Machine-learning estimates, not calculations

compound & functional & remark & result \\
\hline
V (110) in contact with quartz-type GeO₂ (0001) & estimated r2SCAN+rVV10 & this method failed a lab check: a work of adhesion's change between two substrates & separation work 2.9 J/m2 \\
KAs (010) (P2₁2₁2₁) with a Zr (0001) (P6₃/mmc) overlayer & estimated r2SCAN+rVV10 & this method failed a lab check: work of separation & ideal work of separation (W_sep) 1.01 J/m2 \\
Fm-3m Co2MnSi(111) on P63/mcm Zr5Si3(0001) & estimated r2SCAN+rVV10 & - & ideal work of separation (W_sep) 4.1 J/m2 \\
C2/m CoGe(110) on I-42d AgAlSe2(101) & estimated r2SCAN+rVV10 & this method failed a lab check: work of separation & ideal work of separation (W_sep) 1.24 J/m2 \\
CuZn (110) in contact with VN (001) & estimated r2SCAN+rVV10 & this method has passed no lab check, and failed one on pairs that react & separation work 1.55 J/m2 \\
Cr₂O₃ (0001) (R3̄c) with a Bi₂Te₃ (0001) (R3̄m) overlayer & estimated r2SCAN+rVV10 & - & ideal work of separation (W_sep) 0.45 J/m2 \\
In (101) (I4/mmm) with an YNi₂ (111) (Fd3̄m) overlayer & estimated r2SCAN+rVV10 & - & ideal work of separation (W_sep) 2.84 J/m2 \\
Si₂N₂O (100) (Cmc2₁) with a Ti₃Ge (101) (I4̄) overlayer & estimated r2SCAN+rVV10 & this method failed a lab check: work of separation & ideal work of separation (W_sep) 3.8 J/m2 \\
IrO₂ (100) (P4₂/mnm) with a ScPd₃ (110) (Pm3̄m) overlayer & estimated r2SCAN+rVV10 & - & ideal work of separation (W_sep) 3.39 J/m2 \\
Pm-3m TmMg(110) on Pnma Sb2S3(101) & estimated r2SCAN+rVV10 & this method failed a lab check: work of separation & ideal work of separation (W_sep) 2.66 J/m2 \\
BaWO₄ (001) (I4₁/a) with a Ba₂SnO₄ (001) (I4/mmm) overlayer & estimated r2SCAN+rVV10 & - & ideal work of separation (W_sep) 0.58 J/m2 \\
P4/nmm ZrSiS(001) on I41/amd YSi2(001) & estimated r2SCAN+rVV10 & - & ideal work of separation (W_sep) 0.48 J/m2 \\
Ru (0001) in contact with polar orthorhombic hafnia-type ZrO₂ (110) & estimated r2SCAN+rVV10 & this method failed a lab check: a work of adhesion's change between two substrates & separation work 1.97 J/m2 \\
Cmcm BaPd(010) on P3221 SiO2(01-11) & estimated r2SCAN+rVV10 & this method failed a lab check: work of separation & ideal work of separation (W_sep) 1.94 J/m2 \\
CuS₂ (110) (Pa3̄) with an In (101) (I4/mmm) overlayer & estimated r2SCAN+rVV10 & - & ideal work of separation (W_sep) 1.01 J/m2 \\
P-3m1 Sb2Te(0001) on I4/mcm BaTe2(100) & estimated r2SCAN+rVV10 & this method failed a lab check: work of separation & ideal work of separation (W_sep) 0.41 J/m2 \\